# Neural-network predictions for materials that may not exist

Task: estimate the ML-DFT-r2SCAN result for Sm3Os (Pmm2).
Answer: shear modulus of elasticity 23 GPa

Q: What does ML-DFT-r2SCAN give for BaRh₄Si₄ (I4/m)?
A: The shear modulus of elasticity is 51 GPa.

Q: What does ML-DFT-r2SCAN give for Ru₂Mo₃Ge (Pm)?
A: The shear modulus of elasticity is 107 GPa.

Q: What does ML-DFT-r2SCAN give for TaNiGe₄ (F4̄3m)?
A: The shear modulus of elasticity is 40 GPa.

Q: What does ML-r2SCAN+rVV10 give for LiLa₃Cd (Cmcm)?
A: The shear modulus of elasticity is 16 GPa.

Q: What does ML-r2SCAN+rVV10 give for PtAlSe₄ (P2/m)?
A: The shear modulus of elasticity is 22 GPa.

Q: What does ML-DFT-r2SCAN give for CrFe₈CuN₈ (P6̄m2)?
A: The shear modulus of elasticity is 78 GPa.

Q: What does ML-DFT-r2SCAN give for ScMnCo₄ (F4̄3m)?
A: The shear modulus of elasticity is 48 GPa.